Surrogate-model predictions

According to surrogate r2SCAN+rVV10, a TiRu(100) (Pm3̄m)/NiSi(111) (Pnma) stack has an interfacial work of separation of 4.6 J m-2.

At the surrogate r2SCAN+rVV10 level, an YPt₃(100) (Pm3̄m)/SrHg(100) (Pm3̄m) stack shows an interfacial work of separation of 3.32 J m-2.

At the surrogate r2SCAN+rVV10 level, Pm-3m SmRh(110) on Pnma ScAlO3(110) (remark: this method failed a lab check: work of separation) shows an interfacial work of separation of 1.99 J m-2.

According to surrogate r2SCAN+rVV10, Im-3m Ta(110) on Cmcm YGe(111) has an interfacial work of separation of 3.32 J m-2.

At the surrogate r2SCAN+rVV10 level, a Cu₂ZnSnS₄(100) (I4̄)/Ar(100) (Fm3̄m) stack shows an interfacial work of separation of 0.15 J m-2.

At the surrogate r2SCAN+rVV10 level, a Ba₂SnO₄(001) (I4/mmm)/Ba₂MgWO₆(100) (Fm3̄m) stack shows an interfacial work of separation of 2.55 J m-2.

At the surrogate r2SCAN+rVV10 level, a Mo₂N(001) (I4₁/amd)/TiIr₃(100) (Pm3̄m) stack shows an interfacial work of separation of 4.45 J m-2.

According to surrogate r2SCAN+rVV10, a LaNi₂(100) (Fd3̄m)/MgCO₃(101̄4) (R3̄c) stack (remark: this method failed a lab check: work of separation) has an interfacial work of separation of 0.76 J m-2.

At the surrogate r2SCAN+rVV10 level, a PdCoO₂(011̄5) (R3̄m)/Ca₂PI(0001) (R3̄m) stack (remark: this method failed a lab check: work of separation) shows an interfacial work of separation of 0.69 J m-2.

According to surrogate r2SCAN+rVV10, a TlBr(110) (Pm3̄m)/CuScO₂(112̄2) (P6₃/mmc) stack has an interfacial work of separation of 1.05 J m-2.

According to surrogate r2SCAN+rVV10, a Nb(110) (Im3̄m)/Ag₂SiO₃(010) (P2₁2₁2₁) stack (remark: this method failed a lab check: work of separation) has an interfacial work of separation of 3.36 J m-2.

At the surrogate r2SCAN+rVV10 level, Na(110) bonded to VB(101) (remark: this method has passed no lab check, and failed one on pairs that react) shows an interfacial work of separation of 1.37 J m-2.

At the surrogate r2SCAN+rVV10 level, P4/mmm NbRu(110) on I4/mmm Pa(110) shows an interfacial work of separation of 4.32 J m-2.

At the surrogate r2SCAN+rVV10 level, P6/mmm ZrB2(0001) on Fddd TiSi2(001) shows an interfacial work of separation of 4.29 J m-2.

At the surrogate r2SCAN+rVV10 level, a Ti₃AlC(110) (Pm3̄m)/TbAs(100) (Fm3̄m) stack shows an interfacial work of separation of 2.62 J m-2.

At the surrogate r2SCAN+rVV10 level, I4/mcm Hf2Si(001) on Fm-3m Na2Se(110) (remark: this method failed a lab check: work of separation) shows an interfacial work of separation of 1.36 J m-2.